# Properties predicted by machine learning (not simulated directly)

crystal, method, remark, separation work [J/m^2]
Sr3P4(110) [Fdd2] covered by AlF3(10-14) [R-3c], ML-r²SCAN+rVV10, this method failed a lab check, 1.05